Rough figures, taken from calculations and perturbed at random

## HZO in Pc, vacant O site paired with N substituting for O, long-range-ordered alloy
approximate HSE06 results
remark: a level of N_O–v_O may be missing
transition level above valence band (+1/0): 3.75 eV

## monoclinic hafnia in P2_1/c, oxygen–hafnium divacancy
approximate HSE06 results
remark: the host may rearrange around v_Hf–v_O(0)
transition level above valence band (0/-2): 1.43 eV

## bixbyite yttria, Zr substituting for Y paired with F substituting for O
approximate HSE06 results
transition level above valence band (-1/-2): 5.58 eV

## InGaZnO4 in P2/m, Zn on Ga's site next to a vacancy of Ga, an ordered alloy
approximate HSE06 results
remark: the host may rearrange around Zn_Ga–v_Ga(-1)
transition level above valence band (-1/-3): 1.96 eV

## beta-silicon nitride, Ti substituting for Si paired with P substituting for Si
approximate HSE06 results
remark: some electrons of P_Si–Ti_Si(-3) may be the host's own; some electrons of P_Si–Ti_Si(-4) may be the host's own; P_Si–Ti_Si(-4) may not be converged
transition level above valence band (-3/-4): 5.5 eV

## silicon, substitutional Zn impurity paired with a substitutional Ga impurity
approximate HSE06 results
transition level above valence band (0/-1): 0.45 eV

## alpha-quartz SiO2 in P3221, C on O's site next to C on O's site
approximate HSE06 results
transition level above valence band (0/-1): 5.85 eV

## cubic diamond (carbon), substitutional S impurity
approximate HSE06 results
transition level above valence band (0/-1): 5.25 eV

## hexagonal lanthana, vacant O site paired with Hf substituting for La
approximate HSE06 results
transition level above valence band (+3/+2): 4.12 eV

## hexagonal boron nitride, B-on-N antisite defect paired with Al substituting for B
approximate HSE06 results
transition level above valence band (+1/0): 1.67 eV

## bixbyite In2O3 in Ia-3, Al on In's site next to Al on In's site
approximate HSE06 results
transition level above valence band (+1/0): 0.45 eV

## gallium phosphide, vacant Ga site paired with Zn substituting for Ga
approximate HSE06 results
remark: the host may rearrange around Zn_Ga–v_Ga(-2); Zn_Ga–v_Ga can rearrange into a lower defect
transition level above valence band (-2/-3): 0.69 eV